At the ML-HSE06 level, ErAgF4 (Pnma) shows an electronic dielectric constant of 2.6.

According to ML-r2SCAN+U and HSE06, MnCu2SiO4 (I-42m) has an electronic dielectric constant of 3.9.

According to ML-r2SCAN, NbLiF6 (R-3) has an electronic dielectric constant of 2.2.

According to ML-r2SCAN, Ga3InGeSe7 (R-3m) has an ion-clamped dielectric constant (r²SCAN) of 8.

According to ML-HSE06, Fe2O13N4 (Fdd2) has an electronic dielectric constant of 2.7.

At the ML-r2SCAN level, TlRbO2 (R-3m) shows an electronic dielectric constant of 4.7.

According to ML-HSE06, BaCo2Nb2O8 (R-3) has an electronic dielectric constant of 3.7.

According to ML-r2SCAN+U and HSE06, LiMoSO5H (P21/c) has an electronic dielectric constant of 3.4.